# Surrogate-model predictions (not first-principles results)

(102) ordered Cd₀.₅Zn₀.₅S surface (I4̄2d, no. 122), from the bulk band edges
functional: ML-r²SCAN+rVV10
E_vac − E_VBM: 6.32 eV

Au3Si4 (C2/m)
functional: ML-r2SCAN meta-GGA
shear modulus G: 29.4 GPa

(102) Co₂MnTi₄ surface (P4/mmm, no. 123)
functional: ML-r2SCAN meta-GGA
E_surf: 2.30 J m⁻²

(011̄) Bi₁₅LuO₄₀Zr₈ surface (P1, no. 1), from the bulk band edges
functional: ML-r2SCAN meta-GGA
E_vac − E_VBM: 5.53 eV